Estimates for ideal, clean interfaces

compound	method	remark	W_sep [J m⁻²]
P-3m1 nickel ditelluride (0001)/Fm-3m diiridium phosphide (111) interface	surrogate r2SCAN+rVV10	-	2.19
Pm-3n Mo3Ge(100) on Fm-3m TaN(100)	surrogate r2SCAN+rVV10	-	3.31
Ce(001) on HfSi(111) (FeB structure)	surrogate r2SCAN+rVV10	this method has passed no lab check, and failed one on pairs that react	2.68
I4/mmm indium(110)/P-31m strontium metaantimonate (10-12) interface	surrogate r2SCAN+rVV10	this method failed a lab check: work of separation	1.28
Fd-3m NdPt2(100) on R-3m Sb(0001)	surrogate r2SCAN+rVV10	-	1.73
R-3 antimony triiodide (0001)/P-3m1 samarium oxysulfide (0001) interface	surrogate r2SCAN+rVV10	-	0.37
Pm-3m TaIr3(110) on Pm-3m ScAl3(111)	surrogate r2SCAN+rVV10	-	4.77
P4/mmm NbIr(100)/Pnma strontium hafnate (010) interface	surrogate r2SCAN+rVV10	this method failed a lab check: work of separation	2.18
Pnnm Pd2B(101)/I-42m Zr3GeO8(101) interface	surrogate r2SCAN+rVV10	this method failed a lab check: work of separation	1.69
Pm-3m cesium chloride (110)/R-3m KYS2(10-14) interface	surrogate r2SCAN+rVV10	-	0.39
Pm-3m Ti3AlC(100)/Pm-3m barium zirconate (100) interface	surrogate r2SCAN+rVV10	this method failed a lab check: work of separation	3.36
Pm-3m HfRu(110)/P3_121 selenium(10-10) interface	surrogate r2SCAN+rVV10	this method failed a lab check: work of separation	2.98
gallium(010) in contact with calcium oxide (110)	surrogate r2SCAN+rVV10	this method failed a lab check: a work of adhesion's change between two substrates	1.52
I23 Bi12GeO20(110)/R-3m KErTe2(10-11) interface	surrogate r2SCAN+rVV10	-	0.73
P3121 BeF2(10-10) on P21/c HfO2(10-1)	surrogate r2SCAN+rVV10	-	1.79
P6_222 niobium digermanide (0001)/Fm-3m thorium mononitride (100) interface	surrogate r2SCAN+rVV10	-	2.25
P-3m1 CaCd2Sb2(01-11)/R-3m nickel bromide (0001) interface	surrogate r2SCAN+rVV10	-	0.17
Pnma BiCuS2(100)/R-3m gallium germanium telluride (0001) interface	surrogate r2SCAN+rVV10	-	0.32
Ta(110) on PtSi(011) (MnP structure)	surrogate r2SCAN+rVV10	this method has passed no lab check, and failed one on pairs that react	3.8
P6_3mc magnesium telluride (11-20)/Pa-3 iron disulfide (100) interface	surrogate r2SCAN+rVV10	-	0.61
Fm-3m niobium nitride (100)/P2/c indium niobate (010) interface	surrogate r2SCAN+rVV10	this method failed a lab check: work of separation	1.72
P21 HfZrO4(001) [ferroelectric hafnia (100)] on R-3 BaSnF6(10-10)	surrogate r2SCAN+rVV10	-	1.3
P6_3/mmc Pm(0001)/Pnma InSbS3(001) interface	surrogate r2SCAN+rVV10	this method failed a lab check: work of separation	2.67
Pm-3m HoHg(110)/Pnma Ru2Si(010) interface	surrogate r2SCAN+rVV10	-	3.18
Pmmn ruthenium diboride (110)/P-4m2 InGaP2(100) [zincblende (110)] interface	surrogate r2SCAN+rVV10	this method failed a lab check: work of separation	2.2
Pnma nickel monosilicide (001)/P6_3/mmc hafnium(10-11) interface	surrogate r2SCAN+rVV10	-	4.58
Pnnm ruthenium diarsenide (101)/I-4 zinc indium telluride (100) interface	surrogate r2SCAN+rVV10	-	0.96
I4/mmm Y2BiO2(101)/P6_3/mmc Al5C3N(0001) interface	surrogate r2SCAN+rVV10	this method failed a lab check: work of separation	1
I4_1/amd Zr9S2(101)/R-3m HgIn(01-12) interface	surrogate r2SCAN+rVV10	-	2.57
P6_3/mmc nickel antimonide (10-10)/Cmcm nickel monoboride (010) interface	surrogate r2SCAN+rVV10	-	1.44
I4/m Nb5Se4(110)/P6_3/mmc manganese arsenide (10-10) interface	surrogate r2SCAN+rVV10	-	0.81
Cu(001) on SrMoO4(112) (scheelite structure)	surrogate r2SCAN+rVV10	this method failed a lab check: a work of adhesion's change between two substrates	0.83